Approximate values from a learned model for materials that may not exist (not simulated directly)

With ML-r2SCAN, we obtain for amorphous B47Zr28Si25 (remark: a learned potential made the glass) a gravimetric density of 5.14 g/cm³.
Calculations on Pd<sub>2</sub>PtAl<sub>6</sub> [P3m1, No. 156] with ML-r2SCAN yield an estimated band-gap energy of 0.00 eV.
With ML-r2SCAN+rVV10, we obtain for a Cu(110) contact to ML HfS<sub>2</sub> an unrelaxed W<sub>sep</sub> of 1.13 J/m².
With ML-r2SCAN with hybrid band edges, we obtain for amorphous BPO4 on GaN (remark: a learned potential made the glass; this method failed a lab check) a conduction band offset of BPO<sub>4</sub> with respect to GaN of 4.87 eV.
Calculations on a Ni<sub>3</sub>S<sub>2</sub>(10-11)/BaZn<sub>2</sub>P<sub>2</sub>(0001) [P-3m1] stack with ML-r2SCAN+rVV10 with HSE06 band edges (remark: this method failed a lab check) yield an n-type barrier height of 0.61 eV.
With ML-HSE06, we obtain for UCoSe3 [Cmcm] an estimated band-gap energy of 0.23 eV.
Calculations on ZnNi<sub>2</sub>F<sub>6</sub> [P-31m, No. 162] with ML-r2SCAN+U and HSE06 yield a static dielectric constant κ of 6.08.
Calculations on a B<sub>As</sub> center in Sr<sub>3</sub>Si<sub>2</sub>As<sub>4</sub> [C2/c, No. 15] with ML-r2SCAN+rVV10 with HSE06 band edges (remark: further charges may be stable) yield a (0/+1) donor level above the valence band of 0.21 eV.
Calculations on CaMgTl<sub>2</sub>SiF<sub>10</sub> [P-62c, No. 190] with ML-r2SCAN+rVV10 yield a ΔH<sub>f</sub> of -3.35 eV/atom.
With ML-r2SCAN, we obtain for the (111) surface of Ta2WGa2 [P4/mbm] a workfunction of 4.52 eV.
Calculations on MgZn<sub>2</sub>Os<sub>2</sub>RuO<sub>9</sub>(011) [P2, No. 3] with ML-RPBE yield a DFT (RPBE) adsorption energy for Cl* of -0.94 eV.
With ML-r2SCAN, we obtain for TaWMn<sub>6</sub> [Pmm2, No. 25] an estimated band-gap energy of 0.00 eV.